* YPaTi$_2$O$_8$ in I$\bar{4}$m2: ML-r2SCAN shifted to the HSE06 gap + spin-orbit coupling Δn(589 nm) 0.104
* Pt7In in P-6m2: ML-r2SCAN widest phononic band gap 0 1/cm